Estimates for ideal, clean interfaces

We ran ML-predicted r²SCAN+rVV10 on Cmcm TaB(001) on I41/amd GdVO4(100) (remark: this method failed a lab check: work of separation) and found that its separation work is 1.8 J/m2. We ran ML-predicted r²SCAN+rVV10 on Pd4Se(001) on a cubic strontium zirconate (100) substrate (remark: this method failed a lab check: work of separation) and found that its separation work is 1.4 J/m2. We ran ML-predicted r²SCAN+rVV10 on lanthanum(001)/rutile-structured osmium dioxide (110) (remark: this method has passed no lab check, and failed one on pairs that react) and found that its ideal work of separation (W_sep) is 4.6 J/m2. We ran ML-predicted r²SCAN+rVV10 on Im-3m W(111) on R-3m SrUO4(01-12) (remark: this method failed a lab check: work of separation) and found that its separation work is 2.4 J/m2. We ran ML-predicted r²SCAN+rVV10 on titanium carbide (100) on a TiRe(100) substrate and found that its separation work is 6.5 J/m2. We ran ML-predicted r²SCAN+rVV10 on YGe(010) on a vanadium(110) substrate and found that its separation work is 3.6 J/m2. When silver bromide (100) on a strontium hafnate (101) substrate is calculated with ML-predicted r²SCAN+rVV10, the separation work is 1 J/m2. When tantalum diboride (0001) on a tantalum carbide (100) substrate is calculated with ML-predicted r²SCAN+rVV10, the separation work is 4.1 J/m2. We ran ML-predicted r²SCAN+rVV10 on TiRe(110) on a titanium disilicide (111) [Fddd] substrate and found that its separation work is 4.1 J/m2. When gallium antimonide (110) on a boron subphosphide (0001) substrate is calculated with ML-predicted r²SCAN+rVV10, the separation work is 1.9 J/m2. We ran ML-predicted r²SCAN+rVV10 on hexagonal niobium nitride (10-10) on a Ti8C5(01-12) substrate and found that its separation work is 2.5 J/m2. When Ba3SnO(100) on a Sr2ZnN2(001) substrate is calculated with ML-predicted r²SCAN+rVV10 (remark: this method failed a lab check: work of separation), the separation work is 1.3 J/m2. We ran ML-predicted r²SCAN+rVV10 on lanthanum niobate (110) on an aluminum nitride (0001)A substrate and found that its separation work is 1.9 J/m2. When Im-3m Nb(110) on Pnma Ru2Si(010) is calculated with ML-predicted r²SCAN+rVV10, the separation work is 5 J/m2. When Ta2Ni(101) on a barium orthotitanate (001) substrate is calculated with ML-predicted r²SCAN+rVV10 (remark: this method failed a lab check: work of separation), the separation work is 1.8 J/m2. When P-3m1 Ni2In3(0001) on P-3m1 CaMg2N2(0001) is calculated with ML-predicted r²SCAN+rVV10 (remark: this method failed a lab check: work of separation), the separation work is 1 J/m2.